| formula | space group | system | method | remark | result |
|---|---|---|---|---|---|
| Zn9Se8Cl2 | P-4m2, no. 115 | - | ML-DD-r²SCANH with spin-orbit coupling | - | estimated band gap 3.01 eV |
| LiBe2Al3AsS8 | C2/c, no. 15 | T = 300 K | ML-r²SCAN+rVV10 | - | lattice thermal conductivity κ_pure of isotopically pure material 3.7 W/(m K) |
| Ti2Pd3Zn3 | P63/mmc, no. 194 | - | ML-DFT-r2SCAN | - | bulk resistivity at room temperature 61 μΩ-cm |
| palladium (Pd) | - | dilute Fe dopant | ML-DFT-r2SCAN | - | heat of solution ΔH_sol from the pure element -0.81 eV |
| 80Ta2O5–20Ga2O3 glass (mol%) | - | - | an ML model of a learned potential | - | density ρ 6.02 g/cm³ |
| amorphous SiO2/HfO2 with an oxide layer of 75% Ra and 25% Te | - | - | ML-DFT-r2SCAN | a learned potential made the glass; this method failed a lab check; the HfO2 is largely crystalline | threshold voltage shift -1.173 V |
| β-Al0.25In0.25Ga1.5O3/β-Al0.75In0.5Ga0.75O3 on β-Al1.5In0.5O3(001) | - | - | an ML model of a dielectric-dependent hybrid + SOC | this method failed a lab check | hole barrier from β-Al0.25In0.25Ga1.5O3 into β-Al0.75In0.5Ga0.75O3 -0.09 eV |
| HgGe2Bi2 (0 1 1) | P-1, no. 2 | - | ML-BEEF-vdW, on RPBE's structures | - | energy of adsorption Ead of sulfur at the BEEF-vdW level -0.30 eV |
| rutile-type osmium(IV) oxide | - | migration of the O vacancy, path: the easiest | ML-r²SCAN on a learned potential's paths | - | activation barrier for hopping 2.50 eV |
| IrO2 on O-terminated diamond(001) | - | - | ML-DFT-r2SCAN | - | γ_int -1.66 J/m2 |
| CsKS | Pnma, no. 62 | one potassium and one cesium atom with their lattice sites swapped, charge: 0 | ML-r²SCAN+rVV10 | - | energy cost of swapping two nearby atoms 0.29 eV |
| YLuO3 | Pnma | O migration by the vacancy mechanism, charge: -2, path: the easiest | ML-r²SCAN on a learned potential's paths | - | activation barrier for hopping 0.45 eV |
| Sr3Ga4S9 | R-3 | - | ML-DFT-r2SCAN | - | direction-averaged coefficient of linear thermal expansion (CLTE) at 300 K 12.4 ×10⁻⁶ K⁻¹ |
| V3Zn5 (3 2 1) | Im-3m, no. 229 | - | ML-RPBE | - | ΔE_ads(OH) at the RPBE level -1.37 eV |
| Mg2CoPdAu18O8 | P2/m, no. 10 | - | ML-DFT-r2SCAN | - | bulk resistivity at room temperature 23.5 μΩ-cm |
| Nb in Al at 550 K | - | - | ML-DFT-r2SCAN | - | Gibbs free energy of grain boundary segregation -0.38 eV |
| Pd3Bi2Te2 | I213, no. 199 | - | ML-r²SCAN+rVV10 | - | G-modulus 16.4 GPa |
| Eu4Mg4Al3H24Ru | Cc, no. 9 | substitutional Ga on the H site (Ga_H), Δμ at the growth limit of lowest defect ΔHf | ML-r²SCAN with HSE06 band edges | further charges may be stable | defect formation energy with EF halfway between the VBM and CBM 2.10 eV |
| YGa2(10-11) on a copper indium diselenide (103) substrate | - | - | ML-r²SCAN+rVV10 with HSE06 band edges | this method failed a lab check | electron barrier height -0.05 eV |
| Tb3Mg2MnO4F7 | C2/m, no. 12 | - | ML-DFT-HSE06 | - | high-frequency relative permittivity 2.84 |
| lutetium(0001) deposited on indium nitride (0001)A | - | - | ML-r²SCAN+rVV10 | this method failed a lab check | interfacial work of separation 4.26 J/m2 |
| K2AuPO4 | Cccm | (010) surface | ML-DFT-PBEsol | - | surface energy σ 0.24 J/m2 |
| AgLuTi2O6 (0 2 1) | Pmc21, no. 26 | from the bulk band edges | ML-DFT-r2SCAN | - | IP 6.37 eV |
| Zn2Ta2O7 | C2/c, no. 15 | - | ML-DFT-HSE06 | - | high-frequency relative permittivity 3.48 |